## VBr3 homobilayer
ML-r2SCAN+rVV10 results
remark: this method failed a lab check
work of adhesion (W_ad): 0.202 J m⁻²

## RhSe homobilayer
ML-r2SCAN+rVV10 results
remark: this method failed a lab check
work of adhesion (W_ad): 0.541 J m⁻²